All values below are estimates from a machine-learned model of what the named method would give, not calculations or measurements. Some random noise has been added.

The estimated r²SCAN number for the interfacial work of separation (both surfaces relaxed, impurity retained by the one that binds it more strongly) of the interface between W(110) and IrO2(100) (rutile structure) containing an amount of S equivalent to 0.17 ML (remark: not checked against measurements) is 2.9 J m⁻².
Within the estimated r²SCAN+rVV10 approximation, the relaxed work of separation (impurity left on the energetically preferred surface) for the Pt(111)/LiNbO3(11-20) (lithium niobate structure) junction incorporating 0.83 ML of Si (remark: this method failed a lab check: a work of adhesion's change between two substrates) takes the value 0.9 J m⁻².
For the binding energy (positive if they attract) (between neutral defects) for a zinc atom occupying a germanium lattice site neighboring niobium in an interstitial position in α-quartz GeO2, the estimated HSE06 value is about 8.1 eV.
Next is interstitial Li next to a Bi dopant on a Cu site (Li_{i}–Bi_{Cu}) in cuprous oxide (No. 224), where estimated HSE06 puts the pair binding energy (neutral defects, positive = bound) at 1.15 eV.
Estimated r²SCAN puts the segregation energy (energy change on moving the dopant from inside the semiconductor to its most stable interface site) for substitutional Al at an interface site in the ZrSi/Ge(110) stack (remark: an idealized interface) at -0.4 eV.
The estimated r²SCAN+rVV10 prediction for the work of separation of the Au(111)-on-RuO2(101) (rutile structure) interface carrying 6.2 Cl atoms per square nanometre (remark: this method has passed no lab check, and failed one on pairs that react) is about 1.1 J m⁻².
Method: estimated r²SCAN+rVV10; property: relaxed separation work; structure: Au(001) on TaB(101) (CrB structure) with 6.4 C atoms per square nanometre between them (remark: this method has passed no lab check, and failed one on pairs that react); value: 1.9 J m⁻².
According to estimated r²SCAN+rVV10, the relaxed work of separation (cost per unit area of detaching the film, with the impurity on the more favourable face) for the interface between Ca(111) and TaN-terminated Ta2N(-12-11) (ε-Fe2N structure) containing 4.9 C atoms per square nanometre (remark: this method has passed no lab check, and failed one on pairs that react) equals 2.42 J m⁻².
Next is a film of Ru(0001) on Y2SiO5(-111) (X2 oxyorthosilicate structure) with 6.6 H atoms per square nanometre at the interface (remark: not checked against measurements), where estimated r²SCAN puts the relaxed work of adhesion at 0.5 J m⁻².
For reference, the estimated HSE06 pair binding energy for neutral pair from neutral constituents (isolated defects minus complex) for the Sr_Ge–Ru_i pair in germanium is 2.1 eV.
Within estimated HSE06, the binding energy Eb for neutral pair from neutral constituents (positive if bound) for a pair made of interstitial palladium and the titanium self-interstitial in rutile TiO2 comes to 0.28 eV.
